Machine-learning estimates, not calculations

Compound	Method	Remark	Result
hexagonal SrAgP(101̄2)/trigonal HfSe₂(0001) interface	estimated r2SCAN+rVV10	-	work of interfacial separation 0.69 J/m^2
La(111) on a Na₂O(111) substrate	estimated r2SCAN+rVV10	this method failed a lab check: a work of adhesion's change between two substrates	work of separation (WoS) 0.85 J/m^2